Estimated by a model fitted to DFT

Formula & Symmetry & System & Theory & Result \\
\hline
4H-silicon carbide & - & Co-Sc pair (Co_i–Sc_Si) & ML-HSE06 & pair binding energy (positive = bound) for Sc_Si⁻ + Co_i²⁺ → (Sc_Si-Co_i)⁺ 1.59 eV \\
tungstenite (tungsten disulfide) & P6_3/mmc & Mg-Be pair (Mg_W–Be_W) & ML-estimated HSE06 & pair binding energy (positive = bound) for neutral pair from neutral constituents 1.31 eV \\
polar orthorhombic hafnia & Pca2_1 & Hf-Lu pair (Hf_i–Lu_Hf) & ML-estimated HSE06 & pair binding energy (positive = bound) for Fermi energy at mid-gap 1.09 eV \\
wurtzite GaN & P63mc & Si on Ga's site next to interstitial Cr & ML-estimated HSE06 & pair binding energy (positive = bound) for neutral pair from neutral constituents 0.25 eV \\
wurtzite AlN & P63mc & interstitial N next to interstitial vanadium (V, which isn't a vacancy) & ML-HSE06 & pair binding energy (positive = bound) for N_i⁻ + vanadium_i⁰ → (N_i-vanadium_i)⁻ 2.03 eV \\
β-gallium(III) oxide & - & Co-Hf pair (Co_i–Hf_Ga) & ML-HSE06 & pair binding energy (positive = bound) for Fermi energy at mid-gap -0.93 eV \\
diamond cubic silicon & - & N-Fe pair (N_i–Fe_i) & ML-estimated HSE06 & pair binding energy (positive = bound) for Fe_i⁰ + N_i⁰ → (Fe_i-N_i)⁰ 1.46 eV \\
magnesium oxide & Fm-3m & F-C pair (F_O–C_Mg) & estimated HSE06 & pair binding energy (positive = bound) for Fermi energy at the valence band edge 0.07 eV \\
diamond-cubic germanium & - & F-Au pair (F_i–Au_Ge) & ML-HSE06 & pair binding energy (positive = bound) for Au_Ge⁰ + F_i⁺ → (Au_Ge-F_i)⁺ 0.49 eV \\
cubic zinc sulphide & - & N-Y pair (N_i–Y_Zn) & ML-predicted HSE06 & pair binding energy (positive = bound) for Y_Zn⁺ + N_i⁻ → (Y_Zn-N_i)⁰ 1.04 eV \\
α-Al2O3 & R-3c & Ge on Al's site next to Sn on Al's site & surrogate HSE06 & pair binding energy (positive = bound) for neutral pair from neutral constituents 1.45 eV \\
beta-silicon nitride & - & Y-Ta pair (Y_Si–Ta_Si) & ML-predicted HSE06 & pair binding energy (positive = bound) for Ta_Si⁺ + Y_Si⁰ → (Ta_Si-Y_Si)⁺ 0.4 eV \\